1. HgCu(SeO3)2 (C2/c): ML-DFT (r2SCAN) (remark: without LO-TO splitting) top optical phonon 840 cm⁻¹
2. Na2La2Ti3O10 (I4/mmm): ML-DFT (r2SCAN) static permittivity 119
3. Ta0.6Mg0.4O1.9 in contact with GaN: ML-r²SCAN with hybrid band edges (remark: a learned potential made the glass; this method failed a lab check) electron barrier 1.67 eV
4. La4Cu6MnS10 (P-1), neutral La vacancy defect, lanthanum-rich environment: ML-DFT (r2SCAN) defect formation energy 7.29 eV